Rough figures, taken from calculations and perturbed at random

| Formula | Symmetry | Case | Method | Result |
|---|---|---|---|---|
| 4H-SiC | - | complex of Sc replacing a Si atom and Ti in place of one Si atom | approximate HSE06 | thermodynamic charge transition level (0/-1) from the valence band 0.57 eV |
| MgO | Fm-3m | vacancy on the Mg sublattice and one Ga atom in place of a host Mg atom side by side | approximate HSE06 | energy lowering upon pairing, Ga_Mg(+1) + v_Mg(0) → Ga_Mg–v_Mg(+1) 0.19 eV |
| alpha-Al2O3 | R-3c | nearest-neighbour configuration of the Ca_Al substitutional defect and one Ti atom in place of a host Al atom | approximate HSE06 | transition level above valence band (+2/+1) 0.34 eV |
| HfZrO4 | Pc | first-neighbour pair formed by substitutional Y on the Hf site and substitutional La on the Zr site, an ordered alloy | approximate HSE06 | ε(0/-2) above the valence band maximum 1.31 eV |